None of the values below was calculated or measured; each is a machine-learned estimate of what the named method would yield. Some random noise has been added.

The ML-r2SCAN number for the best-site segregation energy of an interface between Be (hcp) and SiGe(001) containing one zinc atom in place of a host Si atom (remark: an idealized interface) is -0.83 eV.
ML-r2SCAN predicts the segregation energy (energy change on moving the dopant from inside the semiconductor to its most stable interface site) for an interstitial iron atom sitting between the V2C film and the Si(001) surface (remark: an idealized interface) to be -2.6 eV.
Our ML-r2SCAN estimate of the best-site segregation energy for an interface between a-Ga0.9Al0.1O1.5 and Si(001) containing a single tantalum interstitial (remark: an idealized interface; a learned potential made the glass) is -4.20 eV.
In the ML-r2SCAN description of the NiGe/SiGe(110) interface with vanadium at an interstitial site (remark: an idealized interface), the interfacial segregation energy is -1.89 eV.
In the ML-r2SCAN description of substitutional aluminum at the interface between NiSi and Ge(111) (remark: an idealized interface), the interfacial segregation energy is -0.51 eV.
ML-r2SCAN puts the solute segregation energy (energy with the dopant at its preferred interface site less that with it in the semiconductor) for a single copper interstitial at the interface of SiGe(001) with an overlayer of Zr5Ge3 (remark: an idealized interface) at about -1.99 eV.
